| Compound | Space group | Functional | Remark | Result |
|---|---|---|---|---|
| F-43m GaAs(110) on Pbca HfO2(001), fit 2 | - | ML-r2SCAN+rVV10 with HSE06 band edges | - | valence offset (film less substrate) 3.95 eV |
| monoclinic Sn$_{6}$Sc$_{2}$B$_{4}$O$_{21}$ | Pc | ML-hybrid DFT (HSE06) | without LO-TO splitting | top optical phonon 1168 cm⁻¹ |